We note that Sb0.6V0.4S1.043 has an ML-estimated formation enthalpy of -0.67 eV/atom.
We note that MnSeTl4 has an ML-estimated formation enthalpy of 0.01 eV/atom.
We note that Ca3Ni has an ML-estimated formation enthalpy of -0.05 eV/atom.
We note that EuTaO4 has an ML-estimated formation enthalpy of -3.4 eV/atom.
We note that YAu4 has an ML-estimated formation enthalpy of -0.43 eV/atom.